C12H34Cl2Br4O2P2Pt [P-1, No. 2]
functional: ML-HSE
estimated smallest direct band-gap energy E_g,dir: 4.11 eV

NiCd2NbSe4 [I-42m]
functional: ML-r²SCAN
estimated smallest direct band-gap energy E_g,dir: 0.45 eV

Ba7SnB7IrSe18 [Amm2, No. 38]
functional: ML-HSE
estimated smallest direct band-gap energy E_g,dir: 2.35 eV

DyVSe4 [P4/nbm]
functional: ML-HSE
remark: 4f levels left out
estimated smallest direct band-gap energy E_g,dir: 1.19 eV

Pa2AgLiS6 [R3, No. 146]
functional: ML-r²SCAN
estimated smallest direct band-gap energy E_g,dir: 1.47 eV

Fe2AgLiSe4 [Pc, No. 7]
functional: ML-HSE
estimated smallest direct band-gap energy E_g,dir: 2.09 eV

CuAgY2O4 [R-3m, No. 166]
functional: ML-r²SCAN
estimated smallest direct band-gap energy E_g,dir: 2.65 eV

Ba2BVN4 [Cmc21, No. 36]
functional: ML-r²SCAN
estimated smallest direct band-gap energy E_g,dir: 1.89 eV

ZnBeSi2N4 [Imm2]
functional: ML-r²SCAN
estimated smallest direct band-gap energy E_g,dir: 4.10 eV

In2SiGeSe3S6 [P1, No. 1]
functional: ML-HSE
estimated smallest direct band-gap energy E_g,dir: 2.37 eV

Ca4NCl5 [C2/m, No. 12]
functional: ML-r2SCAN+rVV10
estimated smallest direct band-gap energy E_g,dir: 3.11 eV

YBeAsTe [R3m, No. 160]
functional: ML-HSE
estimated smallest direct band-gap energy E_g,dir: 2.09 eV